InAs covered by a-Ge0.7Al0.3O1.85 by ML-r2SCAN with hybrid band edges (remark: a learned potential made the glass; this method failed a lab check) -> CBO (Ge0.7Al0.3O1.85 minus InAs) 2.57 eV
1L-WS2 covered by a-Nb0.9Mg0.1S1.43N0.61 by ML-r2SCAN with hybrid band edges (remark: a learned potential made the glass; this method failed a lab check) -> CBO (Nb0.9Mg0.1S1.43N0.61 minus WS2) 0.18 eV
amorphous Si0.7Al0.3O1.35N0.34 on 3C-SiC by ML-r2SCAN with hybrid band edges (remark: a learned potential made the glass; this method failed a lab check) -> CBO (Si0.7Al0.3O1.35N0.34 minus 3C-SiC) 3.21 eV
1L-MoS2 covered by a-Ga0.6Si0.4O1.7 by ML-r2SCAN with hybrid band edges (remark: a learned potential made the glass; this method failed a lab check) -> CBO (Ga0.6Si0.4O1.7 minus MoS2) 0.98 eV
GaN covered by a-Gd0.6Ge0.4O1.7 by ML-r2SCAN with hybrid band edges (remark: a learned potential made the glass; this method failed a lab check) -> CBO (Gd0.6Ge0.4O1.7 minus GaN) 1.46 eV
amorphous Sn0.6Ta0.4O2.2 on Si by ML-r2SCAN with hybrid band edges (remark: a learned potential made the glass; this method failed a lab check) -> CBO (Sn0.6Ta0.4O2.2 minus Si) -0.20 eV
4H-SiC covered by a-Dy0.7La0.3O1.5 by ML-r2SCAN with hybrid band edges (remark: a learned potential made the glass; this method failed a lab check; 4f levels left out) -> CBO (Dy0.7La0.3O1.5 minus 4H-SiC) -0.14 eV
GaN covered by a-HfMgO3 by ML-r2SCAN with hybrid band edges (remark: a learned potential made the glass; this method failed a lab check) -> CBO (HfMgO3 minus GaN) 1.75 eV
1L-MoS2 covered by a-Sc0.7Nb0.3O1.8 by ML-r2SCAN with hybrid band edges (remark: a learned potential made the glass; this method failed a lab check) -> CBO (Sc0.7Nb0.3O1.8 minus MoS2) 1.67 eV
4H-SiC covered by a-Sr0.6Er0.4O0.87N0.22 by ML-r2SCAN with hybrid band edges (remark: a learned potential made the glass; this method failed a lab check; 4f levels left out) -> CBO (Sr0.6Er0.4O0.87N0.22 minus 4H-SiC) -0.52 eV
4H-SiC covered by a-Nd0.7Ta0.3O1.8 by ML-r2SCAN with hybrid band edges (remark: a learned potential made the glass; this method failed a lab check; 4f levels left out) -> CBO (Nd0.7Ta0.3O1.8 minus 4H-SiC) 0.24 eV
amorphous Nb0.7Ti0.3O2.35 on 4H-SiC by ML-r2SCAN with hybrid band edges (remark: a learned potential made the glass; this method failed a lab check) -> CBO (Nb0.7Ti0.3O2.35 minus 4H-SiC) -0.22 eV
GaN covered by a-Sc0.7Nd0.3O0.91N0.39 by ML-r2SCAN with hybrid band edges (remark: a learned potential made the glass; this method failed a lab check; 4f levels left out) -> CBO (Sc0.7Nd0.3O0.91N0.39 minus GaN) 1.05 eV
InGaAs2 covered by a-HfSiO4 by ML-r2SCAN with hybrid band edges (remark: a learned potential made the glass; this method failed a lab check) -> CBO (HfSiO4 minus InGaAs2) 3.70 eV
GaN covered by a-Nb0.8Ta0.2O2.5 by ML-r2SCAN with hybrid band edges (remark: a learned potential made the glass; this method failed a lab check) -> CBO (Nb0.8Ta0.2O2.5 minus GaN) 0.80 eV
Ge covered by a-Si0.8Sc0.2O1.9 by ML-r2SCAN with hybrid band edges (remark: a learned potential made the glass; this method failed a lab check) -> CBO (Si0.8Sc0.2O1.9 minus Ge) 4.17 eV
4H-SiC covered by a-GaYO3 by ML-r2SCAN with hybrid band edges (remark: a learned potential made the glass; this method failed a lab check) -> CBO (GaYO3 minus 4H-SiC) -0.25 eV
1L-MoS2 covered by a-Y0.7Zr0.3O1.65 by ML-r2SCAN with hybrid band edges (remark: a learned potential made the glass; this method failed a lab check) -> CBO (Y0.7Zr0.3O1.65 minus MoS2) 3.25 eV
GaN covered by a-Ti0.9Mg0.1Se1.9 by ML-r2SCAN with hybrid band edges (remark: a learned potential made the glass; this method failed a lab check) -> CBO (Ti0.9Mg0.1Se1.9 minus GaN) 0.63 eV
amorphous Nb2Ti2O9 on GaN by ML-r2SCAN with hybrid band edges (remark: a learned potential made the glass; this method failed a lab check) -> CBO (Nb2Ti2O9 minus GaN) 0.71 eV
amorphous Tm0.8Ti0.2O1.6 on GaN by ML-r2SCAN with hybrid band edges (remark: a learned potential made the glass; this method failed a lab check; 4f levels left out) -> CBO (Tm0.8Ti0.2O1.6 minus GaN) 1.39 eV
1L-WSe2 covered by a-MgZrO3 by ML-r2SCAN with hybrid band edges (remark: a learned potential made the glass; this method failed a lab check) -> CBO (MgZrO3 minus WSe2) 2.06 eV
4H-SiC covered by a-AlGaO3 by ML-r2SCAN with hybrid band edges (remark: a learned potential made the glass; this method failed a lab check) -> CBO (AlGaO3 minus 4H-SiC) -0.23 eV
4H-SiC covered by a-Hf0.5Y0.5O1.5P0.17 by ML-r2SCAN with hybrid band edges (remark: a learned potential made the glass; this method failed a lab check) -> CBO (Hf0.5Y0.5O1.5P0.17 minus 4H-SiC) 0.58 eV
1L-WS2 covered by a-ZrO2 by ML-r2SCAN with hybrid band edges, after melting in r2SCAN (remark: this method failed a lab check) -> CBO (ZrO2 minus WS2) 1.41 eV
amorphous Ga0.6Ta0.4O1.9 on In2AsP by ML-r2SCAN with hybrid band edges (remark: a learned potential made the glass; this method failed a lab check) -> CBO (Ga0.6Ta0.4O1.9 minus In2AsP) 2.25 eV
4H-SiC covered by a-Ti0.6Ga0.4O1.8 by ML-r2SCAN with hybrid band edges (remark: a learned potential made the glass; this method failed a lab check) -> CBO (Ti0.6Ga0.4O1.8 minus 4H-SiC) -0.07 eV
GaAs covered by a-GaO1.09N0.27 by ML-r2SCAN with hybrid band edges (remark: a learned potential made the glass; this method failed a lab check) -> CBO (Ga1O1.09N0.27 minus GaAs) -0.24 eV
Si3Ge covered by a-CaO by ML-r2SCAN with hybrid band edges (remark: a learned potential made the glass; this method failed a lab check) -> CBO (CaO minus Si3Ge) 1.30 eV
InGaAs2 covered by a-Al0.7Ho0.3O1.5 by ML-r2SCAN with hybrid band edges (remark: a learned potential made the glass; this method failed a lab check; 4f levels left out) -> CBO (Al0.7Ho0.3O1.5 minus InGaAs2) 2.98 eV
1L-MoTe2 covered by a-Y0.7Si0.3O1.41N0.16 by ML-r2SCAN with hybrid band edges (remark: a learned potential made the glass; this method failed a lab check) -> CBO (Y0.7Si0.3O1.41N0.16 minus MoTe2) 2.63 eV
amorphous Ta0.7Hf0.3O2.35 on Si3Ge by ML-r2SCAN with hybrid band edges (remark: a learned potential made the glass; this method failed a lab check) -> CBO (Ta0.7Hf0.3O2.35 minus Si3Ge) 1.01 eV